Surrogate-model predictions for materials that may not exist (not first-principles results):

1. Na3AuAl4Si8O24 (space group P2), gold vacancy defect: ML-r2SCAN with HSE06 band edges (remark: further charges may be stable) (+/0) defect level above the top of the valence band 0.59 eV
2. AgZn2GaO4 (space group I-42m), In on Zn's site: ML-r2SCAN with HSE06 band edges (remark: further charges may be stable) (+/0) defect level above the top of the valence band 1.59 eV